Surrogate-model predictions

formula	symmetry	system	method	remark	result
diamond (C)	-	Fe–vacancy defect pair (Fe_i–V_C)	ML-predicted HSE06	-	complex binding energy (positive if bound) for neutral pair from neutral constituents 8.03 eV
Ge-I	-	H–C defect pair (H_i–C_i)	ML-predicted HSE06	-	complex binding energy (positive if bound) for EF = Ev + Eg/2 2.01 eV
HfO2	Pca21	I on O's site next to W on Hf's site	estimated HSE06	shallow levels aren't counted	charge-state transition level (2+/3+) referenced to the VBM 2.79 eV
3C-SiC	-	migration of the Ta interstitial, q=+2	ML-HSE06	-	migration barrier 1.82 eV
beta-Ga2O3	-	Ti–Fe defect pair (Ti_Ga–Fe_Ga)	ML-predicted HSE06	-	complex binding energy (positive if bound) for (Fe_Ga-Ti_Ga)^+ formed from Fe_Ga^0 + Ti_Ga^+ 0.05 eV
sphalerite (ZnS)	-	Na–Ge defect pair (Na_Zn–Ge_Zn)	estimated HSE06	-	complex binding energy (positive if bound) for n-type limit, EF = Ec 0.21 eV
wurtzite GaN	P63mc	Y–P defect pair (Y_Ga–P_N)	ML-estimated HSE06	-	complex binding energy (positive if bound) for (P_N-Y_Ga)^5+ formed from P_N^+ + Y_Ga^0 + 4 h⁺ 0.24 eV
fluorite-type CaF2	-	migration of the K interstitial, q=+1	ML-estimated r²SCAN	-	migration barrier 2.05 eV
wurtzite ZnO	P63mc	Si–Sb defect pair (Si_Zn–Sb_Zn)	ML-estimated HSE06	-	complex binding energy (positive if bound) for (Sb_Zn-Si_Zn)^3+ formed from Sb_Zn^+ + Si_Zn^2+ -0.84 eV
hexagonal BN	-	Ta–S defect pair (Ta_B–S_N)	ML-estimated HSE06	shallow levels aren't counted	charge-state transition level (2+/3+) referenced to the VBM 1.3 eV
2H-MoS2	P63/mmc	Mg on Mo's site next to interstitial H	surrogate HSE06	-	complex binding energy (positive if bound) for (Mg_Mo-H_i)^- formed from Mg_Mo^2- + H_i^+ 1.43 eV
zinc-blende GaAs	F-43m	S on As's site next to interstitial Li	estimated HSE06	-	complex binding energy (positive if bound) for neutral pair from neutral constituents -0.03 eV
CuAu-I ordered InGaAs2	P-4m2	Sn–F defect pair (Sn_Ga–F_As), alloy in an ordered configuration	ML-HSE06	-	complex binding energy (positive if bound) for (F_As-Sn_Ga)^+ formed from F_As^0 + Sn_Ga^+ 0.73 eV
SiO2	P3221	P migration by the vacancy mechanism, α-quartz, on O's site, paired with a vacancy of O, charge 0	surrogate r²SCAN	-	migration barrier 4.22 eV
HfZrO4	Pc	Zn–Mn defect pair (Zn_Zr–Mn_Hf), alloy in an ordered configuration	ML-predicted HSE06	-	complex binding energy (positive if bound) for (Mn_Hf-Zn_Zr)^4- formed from Mn_Hf^2- + Zn_Zr^2- -0.41 eV
fcc Cu	-	diffusion of the Lu_Cu-V_Cu complex	ML-r²SCAN	-	migration barrier 1.04 eV
tetragonal GeO2	-	Sn–Be defect pair (Sn_Ge–Be_Ge)	ML-predicted HSE06	shallow levels aren't counted	charge-state transition level (-/0) referenced to the VBM 0.94 eV
zincblende SiGe	F-43m	B–Au defect pair (B_Ge–Au_Si), alloy in an ordered configuration	estimated HSE06	-	complex binding energy (positive if bound) for (Au_Si-B_Ge)^0 formed from Au_Si^0 + B_Ge^- + h⁺ 0.19 eV
wurtzite AlN	P63mc	Na–Fe defect pair (Na_i–Fe_Al)	ML-estimated HSE06	shallow levels aren't counted	charge-state transition level (-/0) referenced to the VBM 5.53 eV
beta-Si3N4	-	Se–O defect pair (Se_N–O_N)	ML-HSE06	shallow levels aren't counted	charge-state transition level (0/2+) referenced to the VBM 3.09 eV
hexagonal La2O3	-	Nb–Hf defect pair (Nb_La–Hf_La)	surrogate HSE06	-	complex binding energy (positive if bound) for (Hf_La-Nb_La)^2+ formed from Hf_La^+ + Nb_La^+ 0.19 eV
2H-WS2	-	Ti–O defect pair (Ti_W–O_S)	estimated HSE06	-	complex binding energy (positive if bound) for (O_S-Ti_W)^2- formed from O_S^0 + Ti_W^2- 0.29 eV
HfSiO4	I41/amd	La on Hf's site next to Mg on Hf's site	ML-HSE06	-	complex binding energy (positive if bound) for neutral pair from neutral constituents 0.84 eV
monoclinic ZrO2	-	migration of the Co interstitial, q=+1	estimated HSE06	-	migration barrier 2.78 eV